Surrogate-model predictions

compound  symmetry  case  functional  remark  result
Al2O3  C2/m  Cu migration by the interstitial mechanism, θ-phase, charge +2  ML-r2SCAN meta-GGA  -  migration barrier 0.32 eV
AlN  -  complex formed by a substitutional Ba impurity at the Al site and a substitutional Cl impurity at the N site (Ba(Al)–Cl(N))  ML-HSE06 hybrid DFT  shallow levels aren't counted  E_c − ε(3+/2+) 5.45 eV